Estimates from a network trained on simulations (not first-principles results)

Co3Ni2Pd6 (P-1) | ML-DFT-r2SCAN | ħω_p,min 4.76 eV
Hf4InN2C (P-1) | ML-DFT-r2SCAN | imaginary part of the interband dielectric function at 0.75 eV 35.1